{"compound": "Cs1 F3 Mo1 O2", "space_group": "Imma, orthorhombic", "method": "ML-DFT-HSE06", "electronic polarisability [Å³ per formula unit]": 10.0}
{"compound": "Ni2 Te4 W1", "space_group": "I-42m, tetragonal", "method": "ML-r2SCAN and r2SCAN+rVV10", "electronic polarisability [Å³ per formula unit]": 35.3}
{"compound": "Ba2MnBiSb", "space_group": "Cmc21", "method": "ML-r2SCAN and r2SCAN+rVV10", "electronic polarisability [Å³ per formula unit]": 34.1}
{"compound": "Br2 Pd1 Te1", "space_group": "P-1, triclinic", "method": "ML-r2SCAN and r2SCAN+rVV10", "electronic polarisability [Å³ per formula unit]": 19.6}
{"compound": "Lu1 O4 W1", "space_group": "P2/c, monoclinic", "method": "ML-r2SCAN+U and HSE06", "electronic polarisability [Å³ per formula unit]": 9.2}
{"compound": "O4 Pt1 Sn1", "space_group": "I41md, tetragonal", "method": "ML-DFT-r2SCAN", "electronic polarisability [Å³ per formula unit]": 10.8}
{"compound": "Mg6 O8 Sn1", "space_group": "P21212, orthorhombic", "method": "ML-DFT-r2SCAN", "electronic polarisability [Å³ per formula unit]": 16.0}
{"compound": "F12 K2 Rb2 Si1 Ti1", "space_group": "P-1, triclinic", "method": "ML-DFT-r2SCAN", "electronic polarisability [Å³ per formula unit]": 17.0}
{"compound": "C7H12N2O2", "space_group": "P21/c, monoclinic", "method": "ML-DFT-HSE06", "electronic polarisability [Å³ per formula unit]": 15.2}
{"compound": "Hg1 I1 In1 S1", "space_group": "P3m1, trigonal", "method": "ML-DFT-HSE06", "electronic polarisability [Å³ per formula unit]": 20.3}
{"compound": "Al4 Cu1 Li6 S10", "space_group": "P-1, triclinic", "method": "ML-r2SCAN and HSE06", "electronic polarisability [Å³ per formula unit]": 49.7}
{"compound": "Cl8 K6 Mg1", "space_group": "Cmce, orthorhombic", "method": "ML-DFT-r2SCAN", "electronic polarisability [Å³ per formula unit]": 33.1}
{"compound": "trisodium antimonide", "space_group": "P3, trigonal", "method": "ML-DFT-HSE06", "electronic polarisability [Å³ per formula unit]": 17.6}
{"compound": "Al1 O4 Si1 Tl1", "space_group": "P63, hexagonal", "method": "ML-DFT-r2SCAN", "electronic polarisability [Å³ per formula unit]": 10.6}
{"compound": "Ni1 O2 Sr1", "space_group": "Pmmn, orthorhombic", "method": "ML-DFT-HSE06", "electronic polarisability [Å³ per formula unit]": 6.62}
{"compound": "Be2 Gd1 O6 Sb1", "space_group": "I4/m, tetragonal", "method": "ML-DFT-HSE06", "electronic polarisability [Å³ per formula unit]": 11.4}
{"compound": "Ba3 O9 Sn2 Ti1", "space_group": "P-3m1, trigonal", "method": "ML-DFT-HSE06", "electronic polarisability [Å³ per formula unit]": 26.6}
{"compound": "Cr2 F2 H1 O3 P1", "space_group": "I-43m, cubic", "method": "ML-r2SCAN+U and HSE06", "electronic polarisability [Å³ per formula unit]": 9.2}
{"compound": "Cu1 F8 O2 V2", "space_group": "Pnma, orthorhombic", "method": "ML-r2SCAN and r2SCAN+rVV10", "electronic polarisability [Å³ per formula unit]": 14.4}
{"compound": "Sr2SiTe2S2", "space_group": "P21/m", "method": "ML-r2SCAN and r2SCAN+rVV10", "electronic polarisability [Å³ per formula unit]": 29.4}
{"compound": "SrB2O4", "space_group": "Aea2", "method": "ML-DFT-r2SCAN", "electronic polarisability [Å³ per formula unit]": 6.8}
{"compound": "CaNiF4", "space_group": "I4/mcm", "method": "ML-PBEsol+U", "electronic polarisability [Å³ per formula unit]": 5.64}
{"compound": "Cs2 F6 Li1 Ti1", "space_group": "C2/m, monoclinic", "method": "ML-r2SCAN+U and HSE06", "electronic polarisability [Å³ per formula unit]": 11.7}
{"compound": "Zn6SnO8", "space_group": "Fm-3m", "method": "ML-DFT-HSE06", "electronic polarisability [Å³ per formula unit]": 18.6}